Machine-learning estimates, not calculations

compound	symmetry	case	theory	migration barrier [eV]
alumina (Al2O3)	C2/m, monoclinic	vacancy-assisted diffusion of substitutional Ba on Al sites, θ-phase, -4 charge state	ML-estimated r2SCAN	3.03
SiC	P63mc	Ca migration by the interstitial mechanism, 4H, charge +2	ML-predicted r2SCAN	2.38
hafnium oxide (HfO2)	Pca2_1, orthorhombic	Y(i) diffusion, polar orthorhombic, +3 charge state	ML-r2SCAN	2.49
ZnSe	F-43m	Ge migration by the interstitial mechanism, zinc-blende, charge +2	ML-r2SCAN	0.75
germanium dioxide (GeO2)	P4_2/mnm, tetragonal	Pd(i) diffusion, rutile, +2 charge state	surrogate r2SCAN	0.92
Sc2O3	Ia-3	Cl migration by the interstitial mechanism, bixbyite, charge +3	ML-estimated r2SCAN	2.03
zirconia (ZrO2)	P2_1/c, monoclinic	Cr(i) diffusion, monoclinic, +6 charge state	ML-estimated r2SCAN	2.09
zinc sulfide (ZnS)	F-43m, cubic	vacancy-assisted diffusion of substitutional Sn on Zn sites, zinc-blende, neutral	ML-predicted HSE06	1.66